# Estimates from a network trained on simulations for possibly hypothetical materials (not calculations)

When amorphous Fe90Ti10 oxide is calculated with ML-r2SCAN+rVV10 (remark: a learned potential made the glass), the formation energy is -2.2 eV/atom.
We ran ML-r2SCAN+rVV10 on amorphous Si98Ni2 oxynitride with 7% N (remark: a learned potential made the glass) and found that its formation energy is -2.8 eV/atom.
When As61S25Te14 glass is calculated with ML-r2SCAN+rVV10 (remark: a learned potential made the glass), the formation energy is 0.1 eV/atom.
When amorphous Hf70Sb24Nb6 oxide is calculated with ML-r2SCAN+rVV10 (remark: a learned potential made the glass), the formation energy is -3.1 eV/atom.
When In0.93Sc0.07O1.5 glass is calculated with ML-r2SCAN+rVV10 (remark: a learned potential made the glass), the formation energy is -1.9 eV/atom.
We ran ML-r2SCAN+rVV10 on Zr0.87Lu0.13OxNy glass (N/(N+O) = 0.4) (remark: a learned potential made the glass) and found that its formation energy is -2.8 eV/atom.
When Se24Si39Zr37 glass is calculated with ML-r2SCAN+rVV10 (remark: a learned potential made the glass), the formation energy is -0.8 eV/atom.
We ran ML-r2SCAN+rVV10 on Ge28S24Se48 glass (remark: a learned potential made the glass) and found that its formation energy is -0.2 eV/atom.
We ran ML-r2SCAN+rVV10 on Si0.68Al0.2Ge0.12O1.9 glass (remark: a learned potential made the glass) and found that its formation energy is -2.8 eV/atom.
When Si0.59Ta0.21Ge0.2O2.105 glass is calculated with ML-r2SCAN+rVV10 (remark: a learned potential made the glass), the formation energy is -2.7 eV/atom.
When Hf0.69Mg0.26Nb0.05O1.765 glass is calculated with ML-r2SCAN+rVV10 (remark: a learned potential made the glass), the formation energy is -3.5 eV/atom.
We ran ML-r2SCAN+rVV10 on amorphous Si76Na14B10 oxide (remark: a learned potential made the glass) and found that its formation energy is -2.9 eV/atom.
When amorphous Ge64Sb22S14 is calculated with ML-r2SCAN+rVV10 (remark: a learned potential made the glass), the formation energy is 0.1 eV/atom.
When amorphous Si69Ti16Al8W7 is calculated with ML-r2SCAN (remark: a learned potential made the glass), the formation energy is 0.0 eV/atom.
We ran ML-r2SCAN on non-crystalline Pt0.8P0.1Mo0.1 (remark: a learned potential made the glass) and found that its formation energy is -0.2 eV/atom.
We ran ML-r2SCAN on non-crystalline Al63B33Nb4 (remark: a learned potential made the glass) and found that its formation energy is 0.0 eV/atom.